Crystal & Space group & Case & Method & Specific surface energy [J m-2] \\
\hline
Zn15PtZr16O48 & P1 & (112) surface & ML-r²SCAN & 1.3 \\
ordered K$_{0.625}$Na$_{0.375}$Cl & R-3m & (10-17) surface plane & ML-r2SCAN+rVV10 & 0.3 \\
SrCdCu$_3$ & I-4m2 & (110) surface plane & ML-r²SCAN & 0.9 \\
Ca$_4$Ge$_3$ & I-43d & (310) surface plane & ML-r2SCAN+rVV10 & 0.9 \\
TaCoAl$_2$ & P4/mmm & (110) surface plane & ML-LDA & 2.5 \\
MgGa$_2$GeN$_4$ & P-1 & (010) surface plane & ML-r²SCAN & 1.7 \\
CoAu2O5 & P-1 & (010) surface & ML-r²SCAN & 0.4 \\
YSi$_2$ & I4$_1$/amd & (100) surface plane & ML-r²SCAN & 0.7 \\
Co$_3$NiPt$_2$ & P4/mmm & (112) surface plane & ML-r²SCAN & 2.1 \\
AcCuAs$_2$ & Imm2 & (100) surface plane & ML-r2SCAN+rVV10 & 1.1 \\
BaSn$_2$S$_4$ & Pnma & (100) surface plane & ML-r2SCAN+rVV10 & 0.4 \\
NaNb2Te4 & P3m1 & (01-19) surface & ML-r2SCAN+rVV10 & 0.5 \\
perovskite TmRhO$_3$ & - & (102) surface plane & ML-r2SCAN+rVV10 & 2.4 \\
Hg$_2$ReO$_5$ & P-1 & (01-1) surface plane & ML-r²SCAN & 0.2 \\
As$_5$LaGe$_3$ & P3m1 & (10-11) surface plane & ML-PBEsol & 0.6 \\
Li$_6$SnF$_{12}$ & R-3 & (01-12) surface plane & ML-r²SCAN & 0.3 \\
LaVNiBiO8 & Pmc21 & (010) surface & ML-r2SCAN+U & 0.6 \\
Ba2RaF6 & Cmce & (111) surface & ML-r2SCAN+U+rVV10 & 0.5 \\
Zr3InN & Pm-3m & (111) surface & ML-r2SCAN+rVV10 & 1.8 \\
Fe2SnP & Pmmn & (001) surface & ML-r²SCAN & 0.8 \\
AgRhS$_2$ & R-3m & (01-15) surface plane & ML-r²SCAN & 0.8 \\
EuMg2As2 & P-3m1 & (10-11) surface & ML-r²SCAN & 0.6 \\
LaRhSi$_3$ & C2/m & (10-6) surface plane & ML-r²SCAN & 1.2 \\
CuAl$_2$Se$_4$ & Fd-3m & (100) surface plane & ML-r2SCAN+rVV10 & 0.5 \\